Estimates for ideal, clean interfaces

- film of cubic Co2FeAl(111) on hexagonal TaB2(0001): ML-estimated r2SCAN+rVV10 work of separation 4.8 J/m^2
- film of tetragonal PtS(110) on rhombohedral CaSnF6(11-20): ML-estimated r2SCAN+rVV10 work of separation 0.5 J/m^2
- film of cubic K(110) on hexagonal Ru(10-11): ML-estimated r2SCAN+rVV10 work of separation 1.2 J/m^2
- Nb(110) on Mg-ended KMgF3(001) (cubic perovskite structure): ML-estimated r2SCAN+rVV10 (remark: this method failed a lab check: a work of adhesion's change between two substrates) work of separation 0.6 J/m^2